Compound, Symmetry, Theory, Mean interband ε2 from 800 to 2500 nm
Zr6Ga3Si3W3C2, P-1, ML-r2SCAN, 30.9